Estimates, from a fitted model

For each compound: ML-estimated band gap [eV]; ML-estimated formation enthalpy [eV/at.]; ML-estimated thermal conductivity [W m⁻¹ K⁻¹]
Sr3Ge2Se7: 2.1 -1.34 0.9
TiB4H7CF5: 4.1 -1.32 2.0
CsZr0.32W1.68O6: 3.5 -2.44 1.4
Ge0.4Sn0.6S: 1.3 -0.47 0.9
AgCdP: 0.51 -0.11 1.6
Ba3La3Cu6F14: 3.0 -2.98 2.6
LaAgSiSe4: 2.4 -1.14 0.69
Fm-3m Tl2PdCl6: 1.8 -0.86 0.78
K4MgGe2Te6: 1.6 -0.86 0.56
I-42m Mn0.12Cu1.88HgI4: 2.0 -0.38 0.8
La0.25Sc0.75NbO4: 4.3 -3.37 2.3
Au3CoC6N6: 3.4 0.41 2.7
KCdCl2.2F0.8: 5.3 -1.98 1.0
CsAsO2: 4.0 -1.69 1.3
Rb2Pt0.2Ni0.8S2: 1.7 -1.01 1.0
PrCdSnAs2P: 0.62 -0.63 1.6
GaLa4Ca3O12: 4.8 -3.32 2.3
P2_12_12_1 RbNdGeS0.8Se3.2: 2.4 -1.36 0.78
Pnnm CoSb1.9Sn0.1: 0.15 -0.16 3.8
CaTa3.6Sb0.4O11: 4.3 -3.09 2.8
Rb2CoCu2O4: 1.6 -1.22 2.1
IrSi2.94B0.06As3: 1.3 -0.38 8
P2_1/c SrNaB5O9: 4.9 -2.78 2.4
BiOH0.1Br0.9: 2.7 -1.18 0.9